compound  space group  case  theory  remark  result
amorphous SiO2/HfO2 with an oxide layer of 75% Zr and 25% V  -  -  ML-DFT (r2SCAN)  a learned potential made the glass; this method failed a lab check; the HfO2 is largely crystalline  ΔV_th -0.144 V
LaKF₄(001) surface  #62  -  ML-DFT (r2SCAN)  -  ionization energy 7.38 eV
amorphous Mg₇₂As₂₈  -  -  ML-r2SCAN with HSE06's shift  a learned potential made the glass; this method failed a lab check  estimated Tauc bandgap E_g 2.03 eV
Ba2Na4Sr4Se3O6  Pna21  (100) surface  ML-r2SCAN+rVV10  -  surface energy σ 0.76 J/m^2
TaHf₂C₃  #71  -  ML-r2SCAN, quasi-harmonic to first order  -  average linear CTE at 300 K (r2SCAN) 5.7 ×10⁻⁶ K⁻¹
Sr5CaRu3H18  Imm2  -  ML-DFT (r2SCAN)  -  modulus of rigidity 35.8 GPa
Al₆TiSc₅Te₆  #164  -  ML-vdW-DF-cx  -  estimated E_g 0.00 eV
TaB/InGaAs₂(001) interface  -  -  ML-DFT (r2SCAN)  -  interface energy E_int 1.89 J/m^2
Hf₂Ga/BP(001) interface  -  -  ML-DFT (r2SCAN)  -  interface energy E_int 0.75 J/m^2
GeP  I4mm  -  ML-r2SCAN, from the Fermi surface  -  average unscreened plasma frequency 8.21 eV
MgB₂F₈(110) surface  #126  from the bulk band edges  ML-DFT (r2SCAN)  -  ionization energy 10.93 eV
Rb₃CaSn₄P₈O₃₂  #1  -  ML-DFT (PBEsol)  -  E_f -2.14 eV atom⁻¹
V6AlGe  Pm-3  -  ML-DFT (r2SCAN)  -  modulus of rigidity 59 GPa
amorphous (GeO₂)₀.₆₅₉(Y₂O₃)₀.₁₁₇(TiO₂)₀.₂₂₃  -  -  ML-r2SCAN+rVV10  a learned potential made the glass  Young's modulus 81 GPa
CdGd₂Se₄  #227  -  ML-DFT (r2SCAN)  -  bulk modulus 56 GPa
MgCu2O4  I41/a  (101) surface, from the bulk band edges  ML-hybrid DFT (HSE06)  -  ionization energy 7.74 eV
amorphous (ZnO)₀.₈₇(Al₂O₃)₀.₀₃₆(GeO₂)₀.₀₅₂(WO₃)₀.₀₄₁  -  -  ML-r2SCAN+rVV10  a learned potential made the glass  ΔE_f -1.76 eV atom⁻¹
InTe(110)/CaF₂(110)  -  -  ML-r2SCAN+rVV10  this method failed a lab check  work of interfacial separation 0.32 J/m^2
largely disordered Al₃Cu/a-HfO₂ stack  -  -  ML-DFT (r2SCAN)  a learned potential made the glass; this method failed a lab check  EWF 3.47 eV
Mo₂SiS(11-20) surface  #187  -  ML-DFT (r2SCAN)  -  vacuum work function 4.32 eV
Al₃BeSb₃S(230) surface  #31  -  ML-DFT (r2SCAN)  -  surface energy σ 0.53 J/m^2
Si(111)/CaTa₄O₁₁(10-12) heterojunction  -  -  ML-r2SCAN+rVV10 with HSE06 band edges  -  E_v(Si) - E_v(CaTa₄O₁₁) 3.49 eV
BeSnAsP  I212121  Mn on Be's site  ML-DD-RSH-CAM  further charges may be stable  ε(0/1-) − E_v 1.38 eV
CoNiKTe₂  #119  -  ML-r2SCAN+rVV10  without LO-TO splitting  highest Γ-point phonon frequency 228 cm⁻¹